Surrogate-model predictions

diamond-cubic Ge (space group Fd-3m), Va_{Ge}-mediated Sb_{Ge} diffusion, doubly positive / estimated hybrid DFT (HSE06) / migration barrier 1.14 eV
zinc-blende AsGa (space group F-43m), sodium-silicon pair (NaGa–SiGa) / ML-predicted hybrid DFT (HSE06) / binding energy Eb (Fermi energy at the valence band edge, isolated defects minus complex) 0.39 eV
3C-CSi (space group F-43m), gold-sulfur pair (AuC–SC) / surrogate hybrid DFT (HSE06) (remark: shallow levels aren't counted) / (3+/2+) triple donor level below the conduction band 2.13 eV
β-Ga2O3 (space group C2/m), Va_{O}-mediated As_{O} diffusion, singly positive / estimated DFT (r2SCAN) / migration barrier 2.55 eV